Predictions of a model fitted to DFT (not simulated directly):

With ML-r²SCAN, we obtain for WCuGe24Si32Sb6 (P1) an atomic volume of 22.4 Å3/atom.

Calculations on SnSb2O6F2 (P-3) (at 300 K) with ML-r2SCAN+rVV10 yield a thermal diffusivity due to phonons of 4.5 mm²/s.

With ML-r2SCAN+rVV10, we obtain for Au3B2Te2 (P-1) an atomic volume of 21.3 Å3/atom.

Calculations on Sr2RhTaO6 (strontium rhodium tantalum oxide) (Fm-3m) with ML-r2SCAN with spin–orbit coupling yield a k-linear conduction-band spin-splitting coefficient of 0.0000 eV Å.

Calculations on Rh3Bi2Te2 (rhodium bismuth telluride) (C2/m) with ML-r²SCAN yield a smallest eigenvalue of the unscreened plasma frequency tensor of 2.45 eV.

With ML-r²SCAN, we obtain for Ba4ScNb3O12 (barium scandium niobium oxide) (P-3m1) an unscreened Drude plasma energy of 2.83 eV.

Calculations on SrPtF6 (I41md) with ML-r²SCAN yield a phonon free energy at 50 K of 50.7 meV atom⁻¹.

Calculations on Pa5Ag2Te3 (P63/mmc) with ML-r²SCAN yield a N(EF) of 0.91 per eV per atom.

With ML-r2SCAN+rVV10, we obtain for PtMoSe4 (platinum molybdenum selenide) (Cm) a shear-wave speed cs of 1.76 km s⁻¹.

Calculations on intermetallic Y4TaIr4Rh2 (P63mc) with ML-r²SCAN yield a Debye temperature of 274 K.

Calculations on Ba4TeSe2S (Imma) with ML-r2SCAN+rVV10 yield a minimum lattice thermal conductivity of 0.406 W/(m·K).

Calculations on intermetallic La4Pt3Au (Pmm2) with ML-r²SCAN yield an elastic modulus c66 of 25.3 GPa.

With ML-r²SCAN, we obtain for NbFe6P4 (P-6m2) an Im ε_inter at ħω = 1 eV of 39.4.

Calculations on intermetallic Sc3Mg9Rh2 (Immm) with ML-r²SCAN yield an Im ε_inter at ħω = 3 eV of 9.5.

Calculations on Cd2InTaN4 (Pmn21) with ML-r2SCAN shifted to the HSE06 gap yield a predicted E_onset − Eg of 0.441 eV.

With ML-r2SCAN+U, we obtain for FeHfAsO6 (P42nm) an elastic modulus c13 of 152 GPa.

Calculations on KSbO(OH)4 (P-1) with ML-r²SCAN yield a Fröhlich coupling constant α for electrons of 2.75.

Calculations on La2Ir2Al (C2/c) with ML-r²SCAN yield a width of the hyperbolic frequency range of 0.000 eV.

With ML-r2SCAN+U, we obtain for CaAcFe3Ge6Mo2O20 (Pnnm) a VB1–VB2 splitting in the spin channel of the VBM of 0.003 eV.

Calculations on VNi6Pd (P1) with ML-r²SCAN yield a width of the hyperbolic frequency range of 0.000 eV.

With ML-r2SCAN+rVV10, we obtain for SbAs3 (R-3m) an average speed of sound of 2.15 km s⁻¹.

Calculations on vanadium(III) oxyfluoride (VOF) (P212121) with ML-r2SCAN+U yield a predicted smallest direct gap of 0.90 eV.

Calculations on NdBi2O4I (P4/mmm) with ML-r²SCAN (remark: 4f levels left out) yield a predicted change in the smallest direct energy gap per unit volumetric strain of -6.68 eV.

Calculations on TlNa3I4 (thallium sodium iodide) (Cmmm) with ML-r2SCAN with spin–orbit coupling yield a spin-splitting energy ΔE (VB) of 0.00 meV.